According to ML-r²SCAN+rVV10, trigonal titanium diselenide (0001) on a tetragonal ruthenium dioxide (110) substrate, fit 2 (remark: this method failed a lab check) has a work of interfacial separation of 0.41 J/m².
According to ML-r²SCAN+rVV10, monoclinic titanium monoxide (201̄) on a tetragonal copper zinc germanium selenide (101) substrate (remark: this method failed a lab check) has a work of interfacial separation of 1.90 J/m².
At the ML-r²SCAN+rVV10 level, cubic HfIr₃(100) on a hexagonal niobium diboride (0001) substrate (remark: this method failed a lab check) shows a work of interfacial separation of 6.58 J/m².
At the ML-r²SCAN+rVV10 level, Pm-3m RuAl(110) on R-3m Sr3P2O8(01-12) (remark: this method failed a lab check) shows a work of interfacial separation of 0.80 J/m².
At the ML-r²SCAN+rVV10 level, cubic tantalum nitride (100) on an orthorhombic Sr₂GeSe₄(010) substrate (remark: this method failed a lab check) shows a work of interfacial separation of 0.86 J/m².
According to ML-r²SCAN+rVV10, F-43m ZnS(100) on Cmcm Ta3N5(110) (remark: this method failed a lab check) has a work of interfacial separation of 1.06 J/m².
According to ML-r²SCAN+rVV10, orthorhombic palladium monogermanide (111) on a tetragonal molybdenum disilicide (101) substrate (remark: this method failed a lab check) has a work of interfacial separation of 2.71 J/m².
According to ML-r²SCAN+rVV10, F-43m AlAs(110) on P63mc CdSe(10-10) (remark: this method failed a lab check) has a work of interfacial separation of 0.56 J/m².
At the ML-r²SCAN+rVV10 level, P-62m TaN(10-10) on F-43m ZnSe(110) (remark: this method failed a lab check) shows a work of interfacial separation of 1.78 J/m².
At the ML-r²SCAN+rVV10 level, monoclinic Hf₂Te(100) on an orthorhombic titanium monosilicide (210) substrate (remark: this method failed a lab check) shows a work of interfacial separation of 1.85 J/m².
According to ML-r²SCAN+rVV10, tetragonal zinc cyanamide (110) on a cubic strontium fluoride (110) substrate (remark: this method failed a lab check) has a work of interfacial separation of 0.55 J/m².
At the ML-r²SCAN+rVV10 level, I41/amd Mo2N(001) on Fm-3m CdO(100), fit 2 (remark: this method failed a lab check) shows a work of interfacial separation of 2.10 J/m².
At the ML-r²SCAN+rVV10 level, R-3m KLaO2(10-14) on R-3c Al2O3(01-12) (remark: this method failed a lab check) shows a work of interfacial separation of 1.50 J/m².
According to ML-r²SCAN+rVV10, cubic LaRu₂(100) on a cubic strontium chloride (110) substrate (remark: this method failed a lab check) has a work of interfacial separation of 0.81 J/m².
At the ML-r²SCAN+rVV10 level, hexagonal cobalt(101̄0) on a hexagonal silver aluminate (101̄0) substrate (remark: this method failed a lab check) shows a work of interfacial separation of 1.72 J/m².
At the ML-r²SCAN+rVV10 level, hexagonal aluminum nitride (112̄0) on a silicon carbide (110) [F4̄3m] substrate (remark: this method failed a lab check) shows a work of interfacial separation of 3.01 J/m².
According to ML-r²SCAN+rVV10, cubic nickel disilicide (111) on a rhombohedral Ca₂PI(0001) substrate (remark: this method failed a lab check) has a work of interfacial separation of 0.19 J/m².
At the ML-r²SCAN+rVV10 level, tetragonal Cu₂CdSiTe₄(103) on a cubic copper(111) substrate, fit 2 (remark: this method failed a lab check) shows a work of interfacial separation of 1.58 J/m².
According to ML-r²SCAN+rVV10, tetragonal barium titanate (100) on a rhombohedral aluminum carbide (0001) substrate (remark: this method failed a lab check) has a work of interfacial separation of 1.76 J/m².
According to ML-r²SCAN+rVV10, tetragonal platinum manganese (001) on a cubic boron arsenide (110) substrate (remark: this method failed a lab check) has a work of interfacial separation of 2.54 J/m².
At the ML-r²SCAN+rVV10 level, trigonal gallium phosphate (0001) on a cubic scandium oxide (110) substrate (remark: this method failed a lab check) shows a work of interfacial separation of 2.39 J/m².
At the ML-r²SCAN+rVV10 level, Pm-3m VIr3(111) on Pm-3m PbTiO3(100) (remark: this method failed a lab check) shows a work of interfacial separation of 2.36 J/m².
At the ML-r²SCAN+rVV10 level, hexagonal nickel antimonide (0001) on a trigonal AgScSe₂(0001) substrate, fit 2 (remark: this method failed a lab check) shows a work of interfacial separation of 1.69 J/m².
According to ML-r²SCAN+rVV10, rhombohedral thallium bismuth telluride (0001) on a monoclinic scandium disilicate (110) substrate (remark: this method failed a lab check) has a work of interfacial separation of 0.25 J/m².
According to ML-r²SCAN+rVV10, hexagonal cadmium sulfide (112̄0) on a cubic gadolinium titanate (100) substrate (remark: this method failed a lab check) has a work of interfacial separation of 0.70 J/m².
According to ML-r²SCAN+rVV10, titanium dioxide (101) [I4₁/amd] on a cubic rhodium silicide (110) substrate, fit 3 (remark: this method failed a lab check) has a work of interfacial separation of 1.06 J/m².
According to ML-r²SCAN+rVV10, hexagonal zirconium(0001) on a tetragonal barium trisulfide (100) substrate (remark: this method failed a lab check) has a work of interfacial separation of 4.16 J/m².
At the ML-r²SCAN+rVV10 level, tetragonal scandium vanadate (101) on a tetragonal SrAu₂O₄(112) substrate (remark: this method failed a lab check) shows a work of interfacial separation of 1.64 J/m².
According to ML-r²SCAN+rVV10, orthorhombic nickel monoboride (110) on a cubic silver chloride (100) substrate (remark: this method failed a lab check) has a work of interfacial separation of 1.39 J/m².
At the ML-r²SCAN+rVV10 level, cubic ScPd₃(100) on a hexagonal thulium(0001) substrate, fit 2 (remark: this method failed a lab check) shows a work of interfacial separation of 4.23 J/m².
According to ML-r²SCAN+rVV10, cubic PrMg(100) on a hexagonal indium nitride (112̄0) substrate, fit 4 (remark: this method failed a lab check) has a work of interfacial separation of 2.90 J/m².
According to ML-r²SCAN+rVV10, tetragonal PdHg(110) on a hexagonal ruthenium(0001) substrate (remark: this method failed a lab check) has a work of interfacial separation of 3.10 J/m².